Estimates, from a fitted model

# ML-estimated static dielectric constant; ML-estimated polycrystalline Young's modulus [GPa]; ML-estimated mean atomic volume [Å³]
Er₂C₃N₆: 9 100 14.37
TaEuS₄ [C2/c, No. 15]: 16 66 22.2
Li₀.₉₄Cs₀.₀₆AlPbO₄: 11 110 12.03
YbCuO3: 23 160 11.19
CrAgI4O12: 10 51 14.86
Sb₂SiBe: 12 100 24.0
Sr4Ba3CuRu6O20: 28 150 13.02
Dy₄Si₂Se₃O₇: 14 140 15.16